# Approximate values from a learned model for real and hypothetical materials

With an ML model of a dielectric-dependent hybrid+SOC, we obtain for the LaIn0.75Al0.25O3/La0.5Y0.5Ga0.25Sc0.75O3 interface grown on LaAl0.75Sc0.25O3(001) (remark: this method failed a lab check) a valence band offset ΔEv (positive if lower in the second layer) of 0.32 eV.
With an ML model of a dielectric-dependent hybrid+SOC, we obtain for the β-Al0.25In0.25Ga1.5O3/β-AlGaO3 interface grown on β-AlGaO3(−201) (remark: this method failed a lab check) a valence band offset ΔEv (positive if lower in the second layer) of 0.40 eV.